Estimates, from a fitted model

# ML-estimated fundamental gap [electron volts]; ML-estimated formation enthalpy [eV atom⁻¹]; ML-estimated dielectric constant; ML-estimated thermal conductivity [W m⁻¹ K⁻¹]
CsTbZnS$_3$: 3.26, -1.79, 11, 1.18
Ba$_3$Sn$_{0.24}$Bi$_{2.76}$Se$_8$: 0.87, -1.18, 56, 0.51
VGa(SO$_4$)$_2$: 2.77, -1.79, 8, 2.75
Tl$_2$ZnGeTe$_4$: 0.74, -0.32, 26, 0.53
PrBr$_{0.9}$Cl$_{0.1}$O: 4.67, -3.31, 14, 2.01
DyKO2: 5.75, -3.08, 12, 5.1
F2: 6.13, -0.22, 2.8, 2.33
O0.08Na1.92MgH4 (space group I4/mmm): 4.98, -0.34, 9, 4.42
KCd$_4$Ga$_5$S$_{12}$: 2.94, -0.93, 9, 1.67
Ni$_2$Sn$_6$H$_{18}$S$_5$: 2.98, -0.09, 11, 1.63
FeH$_6$Se$_4$O$_{12}$: 2.96, -1.02, 7.9, 1.78
Zn2Ge: 0.71, -0.04, 22, 21.4
AgSe$_3$: 1.34, -0.01, 14, 0.488
Sm$_4$Sn$_{0.55}$Mo$_4$O$_{10.45}$ (space group Pbam): 1.01, -2.68, 24, 2.26
Hg$_{0.96}$Cd$_{0.04}$S: 1.42, -0.28, 20, 0.78
SrTa$_2$As$_2$O$_{11}$ (space group Cm): 3.81, -2.48, 22, 2.41
Sm$_2$Si$_2$O$_5$S$_2$: 4.13, -3.09, 11, 2.54
KSi$_{0.75}$Se$_{0.25}$HO$_3$: 5.82, -2.19, 6.0, 1.15
Na$_{0.4}$K$_{0.6}$Cl: 8.25, -2.21, 5.5, 2.93
Ag7GeSe5Au: 0.76, -0.16, 17, 0.218
CoTl<sub>2</sub>SiS<sub>4</sub>: 1.99, -0.63, 17, 0.73
germanium antimonide (GeSb): 0.63, -0.02, 21, 17.5
Cs$_2$Rb$_{0.25}$K$_{0.75}$BiCl$_6$: 3.29, -1.80, 10, 0.380
C$_{26}$Ta$_{0.06}$H$_{15.94}$ (space group Cc): 1.96, 0.10, 4.0, 6.4
Nd$_4$S$_{2.7}$O$_{0.3}$Br$_6$: 3.35, -2.39, 12, 0.71
PbAg$_6$S$_{10}$: 1.17, -0.13, 13, 0.460
BaMo$_2$WO$_9$: 1.91, -2.34, 17, 2.02
Sb$_2$RuO$_2$F$_{14}$: 2.51, -1.98, 4.7, 1.39
Ba$_2$Sc$_2$Se$_5$: 1.81, -2.11, 17, 1.04
LaGeTe3: 0.78, -0.97, 17, 0.66
Ba0.9Mn2Sb2Zn0.1: 0.37, -0.60, 23, 1.59
Ca$_2$TaAlO$_6$: 4.97, -3.44, 20, 3.68